Calculated results with some random noise added

[approximate HSE06] monoclinic HfO2 (P21/c), complex of In on the Hf site and Mg substituting for Hf (remark: the host may rearrange around In_Hf–Mg_Hf(0)): transition level above valence band (0/-1) = 0.79 eV